ScSn3N5 (#156) by ML-r2SCAN => density 6.5 g cm⁻³
EuY3H8 (#221) by ML-r2SCAN => density 4.9 g cm⁻³
InBSe (#62) by ML-rev-vdW-DF2 => density 5.4 g cm⁻³
Ba8Y6Co2Si11 (Cm) by ML-r2SCAN => density 4.5 g cm⁻³
Pd5AuZn6 (#65) by ML-r2SCAN => density 11 g cm⁻³
sodium disilicate (#39) by ML-r2SCAN => density 2.5 g cm⁻³
Ba4Mn4SbO3(VO4)(V2O7)3 (#1) by ML-r2SCAN+U => density 4.4 g cm⁻³
ordered Rb0.25Na0.5Li0.25ScO2 (#194) by ML-HSE06 => density 3.8 g cm⁻³
YNi3 (#156) by ML-r2SCAN => density 7.7 g cm⁻³
ordered Al0.5In0.5Ga3Si3Pt3 (#11) by ML-r2SCAN => density 9 g cm⁻³
Ru14ScSb (#38) by ML-r2SCAN => density 11 g cm⁻³
K2BaLa2Hg2Te7 (#1) by ML-r2SCAN+rVV10 => density 5.8 g cm⁻³
TiPt6Tl (#225) by ML-r2SCAN => density 19 g cm⁻³
Hf2Au (#164) by ML-optB86b-vdW => density 15 g cm⁻³
La2Mg4Sc2GaCu25 (P4/mmm) by ML-r2SCAN => density 7.2 g cm⁻³
zinc cobaltite (#62) by ML-r2SCAN+U => density 6.4 g cm⁻³
Ni3Pt13 (Amm2) by ML-r2SCAN => density 19 g cm⁻³
SrTiTe2 (P4/nmm) by ML-r2SCAN+rVV10 => density 5.4 g cm⁻³
Zr10Ti9Mn6Ga6Mo2 (P2) by ML-r2SCAN => density 6.6 g cm⁻³
CoSn9GeRh3 (#5) by ML-r2SCAN => density 8.3 g cm⁻³
CaRh2SnAs (P4/mbm) by ML-r2SCAN => density 7.6 g cm⁻³
GaRbO2 (#129) by ML-r2SCAN => density 5.0 g cm⁻³
Y12Hf5Ga7Cu12 (#86) by ML-r2SCAN => density 7.3 g cm⁻³
Ag2CdSnSe2S2 (#42) by ML-r2SCAN => density 5.3 g cm⁻³